All results below come from a machine-learned surrogate that estimates what the named method would give; none is a calculation or measurement. Some random noise has been added.

System: Sr on Ge's site next to interstitial N in diamond-cubic Ge (Fd-3m); functional: surrogate HSE06; pair binding energy (positive = bound) for neutral defects: about 1.98 eV.
For the (Cu_Ge + Zrᵢ) complex in diamond-cubic Ge (Fd-3m), surrogate HSE06 gives the complex binding energy (isolated defects minus complex) for neutral defects as about 2.86 eV.
The surrogate HSE06 number for the binding energy (positive = bound) for neutral pair from neutral constituents of a defect pair of a substitutional chromium dopant and chlorine in an interstitial position (Cr_Si–Cl_i) in silicon is about 1.9 eV.
The short answer is that the surrogate HSE06 trap binding energy (last interstitial only, all species neutral, positive if trapped) for the complex formed when a single W interstitial joins a vacant site bordered by two Mg in substitutional positions in diamond cubic Si (Fd-3m) is 3.0 eV.
Surrogate HSE06 binding energy (positive if they attract) (between neutral defects) for vanadium at the Si position neighboring F at the Ge position in zinc-blende Si0.5Ge0.5 (atomically ordered alloy): 2.4 eV.
